Values estimated by a neural network for materials that may not exist:

When Sc4O3Se (Cmmm) is calculated with ML-r2SCAN+rVV10, the abs. cross section per particle volume (small sphere in water, 400–700 nm) is 40 μm²/μm³. When In7SiPt2 (C2/m) is calculated with ML-DFT-r2SCAN, the abs. cross section per particle volume (small sphere in water, 400–700 nm) is 11 μm²/μm³. We ran ML-DFT-r2SCAN on CaRhIrP2 (C2/m) and found that its abs. cross section per particle volume (small sphere in water, 400–700 nm) is 16 μm²/μm³. When Sr2Ta3PdAs4 (P-4m2) is calculated with ML-DFT-r2SCAN, the abs. cross section per particle volume (small sphere in water, 400–700 nm) is 14 μm²/μm³. We ran ML-DFT-r2SCAN on Y12Zn36FeCoPt5 (P4/mmm) and found that its abs. cross section per particle volume (small sphere in water, 400–700 nm) is 18 μm²/μm³. When La5Si3N (I-42d) is calculated with ML-DFT-r2SCAN, the abs. cross section per particle volume (small sphere in water, 400–700 nm) is 15 μm²/μm³. We ran ML-DFT-r2SCAN on Li3Tb8Al4Ni9Sn16 (Cmm2) and found that its abs. cross section per particle volume (small sphere in water, 400–700 nm) is 13 μm²/μm³. We ran ML-DFT-r2SCAN on Sc4BaCu2Ag (R3m) and found that its abs. cross section per particle volume (small sphere in water, 400–700 nm) is 28 μm²/μm³.